README: all listed values are machine-learned estimates of what the stated method would give and should not be cited as calculations or measurements. Some random noise has been added.

Property: dopant segregation energy (best interface site relative to the semiconductor interior, negative if the interface is preferred); system: Ti3Ga (relaxed from COD 1523233) on Si(111) with As on a host lattice site at the interface (remark: an idealized interface); ML-predicted r2SCAN value: -1.0 eV.
The ML-predicted HSE06 data give the neutral-pair binding energy (positive when the pair is more stable than its separate neutral parts) for Ge (Fd-3m) containing a substitutional Se atom and the Ga_Ge substitutional defect as nearest neighbours as 1.4 eV.
For the nearest-neighbour configuration of the Ta_i defect and a single P atom replacing As in zinc-blende BAs, the pair stabilization energy (energy saved by combining two neutral defects into a neutral complex) expected from ML-predicted HSE06 is 0.4 eV.
For the defect-pair binding energy of the Na interstitial paired with a single vanadium interstitial at nearest-neighbour distance in SiGe (F-43m) (remark: all defects neutral), ML-predicted HSE06 yields about 0.9 eV.
In ML-predicted HSE06, the pair stabilization energy (energy saved by combining two neutral defects into a neutral complex) associated with vanadium on the Ge sublattice adjacent to one Zr atom in an interstitial position in Ge (Fd-3m) is about 1.94 eV.
The value we adopt for the ML-predicted HSE06 pair binding energy (neutral charge states, negative if unbound) of a defect pair in crystalline InGaZnO4, with Ga and Zn ordered in rows with a single N atom replacing O next to one Au atom in place of a host In atom is about 1.0 eV.
